Estimated by a model fitted to DFT

Task: estimate the ML-predicted r²SCAN+rVV10 result for the AlAs(111)A [F-43m]/CaF2(111) [Fm-3m] interface.
Answer: work of separation 1.04 J/m²

Task: estimate the ML-predicted r²SCAN+rVV10 result for a TiAl(101) coating on Si-terminated W5Si3-type W5Si3(110) (remark: this method has passed no lab check, and failed one on pairs that react).
Answer: work of separation 3.33 J/m²

Task: estimate the ML-predicted r²SCAN+rVV10 result for P63/mmc Ti2AlN(0001) on Pm-3m YbIn(110).
Answer: work of separation 3.17 J/m²

Task: estimate the ML-predicted r²SCAN+rVV10 result for Pnma Ni2Si(001) on Fm-3m Pb(100).
Answer: work of separation 1.94 J/m²

Q: What does ML-predicted r²SCAN+rVV10 give for F-43m ScPtSb(110) on Fd-3m Si(100)?
A: The work of separation is 2.15 J/m².

Task: estimate the ML-predicted r²SCAN+rVV10 result for Pnma ZrPtGe(100) on Fd-3m Ge(100) (remark: this method failed a lab check: work of separation).
Answer: work of separation 3.38 J/m²

Task: estimate the ML-predicted r²SCAN+rVV10 result for the Lu(0001) [P63/mmc]/Au(111) [Fm-3m] interface.
Answer: work of separation 3.99 J/m²

Task: estimate the ML-predicted r²SCAN+rVV10 result for the Pd16S7(110) [I-43m]/MoC(10-10) [P-6m2] interface.
Answer: work of separation 3.08 J/m²

Task: estimate the ML-predicted r²SCAN+rVV10 result for the ScSb(100) [Fm-3m]/Ca4Sb2O(001) [I4/mmm] interface (remark: this method failed a lab check: work of separation).
Answer: work of separation 0.54 J/m²

Task: estimate the ML-predicted r²SCAN+rVV10 result for the CuAu3(110) [Pm-3m]/GeS(100) [Pnma] interface (remark: this method failed a lab check: work of separation).
Answer: work of separation 1.11 J/m²

Task: estimate the ML-predicted r²SCAN+rVV10 result for the BaGeF6(11-20) [R-3m]/TaBO4(110) [I41/amd] interface.
Answer: work of separation 0.42 J/m²

Task: estimate the ML-predicted r²SCAN+rVV10 result for the ZrGe(110) [Pnma]/Pd4Se(110) [P-421c] interface.
Answer: work of separation 3.57 J/m²

Task: estimate the ML-predicted r²SCAN+rVV10 result for the WC(10-11) [P-6m2]/Ni(111) [Fm-3m] interface.
Answer: work of separation 4.63 J/m²

Task: estimate the ML-predicted r²SCAN+rVV10 result for Y(0001) on Ta2B(101) (CuAl2 structure) (remark: this method has passed no lab check, and failed one on pairs that react).
Answer: work of separation 3.26 J/m²

Q: What does ML-predicted r²SCAN+rVV10 give for the AlSb(111)A [F-43m]/Ca2PI(0001) [R-3m] interface?
A: The work of separation is 0.54 J/m².

Task: estimate the ML-predicted r²SCAN+rVV10 result for a Na(110) coating on orthorhombic perovskite-type CaZrO3(001) (remark: this method failed a lab check: a work of adhesion's change between two substrates).
Answer: work of separation 0.62 J/m²

Q: What does ML-predicted r²SCAN+rVV10 give for the La(0001) [P63/mmc]/MgSe2(100) [Pa-3] interface (remark: this method failed a lab check: work of separation)?
A: The work of separation is 3.64 J/m².

Q: What does ML-predicted r²SCAN+rVV10 give for the BaPd(010) [Cmcm]/Ca3AsN(100) [Pnma] interface (remark: this method failed a lab check: work of separation)?
A: The work of separation is 0.66 J/m².

Q: What does ML-predicted r²SCAN+rVV10 give for the Cr2AlC(0001) [P63/mmc]/ZnRh2O4(100) [Fd-3m] interface (remark: this method failed a lab check: work of separation)?
A: The work of separation is 4.62 J/m².

Task: estimate the ML-predicted r²SCAN+rVV10 result for a Mo(110) coating on FeB-type TiB(101) (remark: this method has passed no lab check, and failed one on pairs that react).
Answer: work of separation 4.3 J/m²

Q: What does ML-predicted r²SCAN+rVV10 give for the Cu3Au(100) [Pm-3m]/Pd(100) [Fm-3m] interface?
A: The work of separation is 3.95 J/m².

Q: What does ML-predicted r²SCAN+rVV10 give for I4/mmm In(101) on P63/m Si3N4(11-20) (remark: this method failed a lab check: work of separation)?
A: The work of separation is 2.02 J/m².

Task: estimate the ML-predicted r²SCAN+rVV10 result for the La(111) [Fm-3m]/TbMg(110) [Pm-3m] interface.
Answer: work of separation 1.5 J/m²

Q: What does ML-predicted r²SCAN+rVV10 give for the Na(110) [Im-3m]/Sn(101) [I41/amd] interface?
A: The work of separation is 1 J/m².